ML-HSE06+SOC predicts that the In$_{0.125}$Ga$_{0.875}$As$_{0.4375}$Sb$_{0.5625}$/In$_{0.125}$Al$_{0.6875}$Ga$_{0.1875}$As$_{0.625}$Sb$_{0.375}$ heterojunction, (001) orientation, at the in-plane lattice constant of InP (remark: this method failed a lab check) has a VBM of the first layer relative to the second layer of 0.48 eV.

ML-HSE06+SOC gives the GaAs$_{1-x}$Sb$_{x}$ (x = 0.625)/Si$_{1-x}$Ge$_{x}$ (x = 0.8125) heterojunction, (110) orientation, at the in-plane lattice constant of Ge (remark: this method failed a lab check) a VBM of the first layer relative to the second layer of 0.35 eV.

ML-HSE06+SOC gives the In$_{x}$Ga$_{1-x}$P (x = 0.1875)/GaAs$_{1-x}$P$_{x}$ (x = 0.625) heterojunction, (001) orientation, at the in-plane lattice constant of GaP (remark: this method failed a lab check) a VBM of the first layer relative to the second layer of -0.21 eV.

ML-HSE06+SOC predicts that the AlAs$_{1-x}$Sb$_{x}$ (x = 0.3125)/InP heterojunction, (001) orientation, at the in-plane lattice constant of AlAs$_{0.6875}$Sb$_{0.3125}$ (remark: this method failed a lab check) has a VBM of the first layer relative to the second layer of 0.32 eV.

ML-HSE06+SOC gives the AlAs$_{1-x}$Sb$_{x}$ (x = 0.125)/Al$_{x}$Ga$_{1-x}$As (x = 0.75) heterojunction, (001) orientation, at the in-plane lattice constant of GaAs (remark: this method failed a lab check) a VBM of the first layer relative to the second layer of 0.15 eV.

ML-HSE06+SOC predicts that the GaAs$_{1-x}$Sb$_{x}$ (x = 0.5625)/In$_{x}$Ga$_{1-x}$As (x = 0.25) heterojunction, (110) orientation, at the in-plane lattice constant of InAs (remark: this method failed a lab check) has a VBM of the first layer relative to the second layer of 0.25 eV.

ML-HSE06+SOC gives the AlAs/In$_{x}$Ga$_{1-x}$P (x = 0.625) heterojunction, (001) orientation, at the in-plane lattice constant of In$_{0.25}$Ga$_{0.75}$As (remark: this method failed a lab check) a VBM of the first layer relative to the second layer of -0.07 eV.

ML-HSE06+SOC gives the In$_{x}$Al$_{1-x}$As (x = 0.8125)/InP heterojunction, (001) orientation, at the in-plane lattice constant of GaSb (remark: this method failed a lab check) a VBM of the first layer relative to the second layer of 0.19 eV.